Estimated by a model fitted to DFT

Compound; Symmetry; Case; Theory; Remark; Result
fluorite CaF2; -; Si_Ca-Ni_i complex; ML-estimated HSE06; shallow levels aren't counted; transition level for -2/-3 relative to the VBM 9 eV
4H-SiC; -; F_Si-Ge_C pair; ML-predicted HSE06; shallow levels aren't counted; -1/-2 level relative to the VBM 3.04 eV
monoclinic HfO2; P21/c; nearest-neighbor pair of substitutional N on the O sublattice and a N_O substitution; estimated HSE06; shallow levels aren't counted; thermodynamic +3/+2 level above the valence band 2.03 eV
InGaZnO4; P2/m; N on the O sublattice and the Re-on-In substitution on neighbouring sites, an ordered alloy; surrogate HSE06; shallow levels aren't counted; transition level above valence band (+3/+2) 1.68 eV
bixbyite In2O3; -; substitutional Ca on the In sublattice beside C substituting for O; ML-predicted HSE06; -; binding energy (positive if they attract) (C_O(+4) + Ca_In(-1) → C_O–Ca_In(+3)) 1.85 eV
rhombohedral LaAlO3; -; K at a site normally held by La adjacent to P on the O sublattice; surrogate HSE06; shallow levels aren't counted; (+3/+1) level measured from the valence band maximum 1.81 eV
α-Al2O3; -; sodium substituting for aluminum paired with an extra, interstitial lithium atom; ML-estimated HSE06; -; energy released by the reaction Na_Al(0) + Li_i(+1) → Na_Al–Li_i(+1) 0.62 eV
germanium; -; nearest-neighbour configuration of one Ni atom in place of a host Ge atom and a single Ga atom replacing Ge; ML-predicted HSE06; -; binding energy of the pair in charge state 0 0.24 eV
monoclinic ZrO2; P21/c; Si on Zr's site next to interstitial vanadium (V, which isn't a vacancy); estimated HSE06; -; E_bind (energy released on pairing) for Si_Zr× + vanadium_i• → (Si_Zr-vanadium_i)• 1.14 eV
wurtzite GaN; -; complex of substitutional Mg on the Ga sublattice and Sr at a Ga site; surrogate HSE06; shallow levels aren't counted; transition level below conduction band (0/-1) 2.52 eV
InP; -; Mo in interstitial configuration with charge 0, zinc-blende; estimated r2SCAN; -; migration barrier 1.05 eV
rutile SnO2; -; Ag on Sn's site next to Ca on Sn's site; ML-estimated HSE06; -; binding energy evaluated at the valence band's top 0.95 eV
cuprite (Cu2O); -; Ni_i defect next to interstitial C; ML-predicted HSE06; shallow levels aren't counted; location of ε(-1/-2) above the valence band edge 2 eV
wurtzite BeO; P63mc; complex of Fe at a Be site and La substituting for Be; ML-HSE06; shallow levels aren't counted; E(-1/-2) − E_VBM 8.83 eV
ZnTe; F-43m; migration of interstitial Sc, zinc-blende, charge +3; estimated r2SCAN; -; migration energy 1.22 eV
CdTe; F-43m; C on interstitial sites carrying total charge +4, zinc-blende; estimated r2SCAN; -; long-range migration barrier 1.25 eV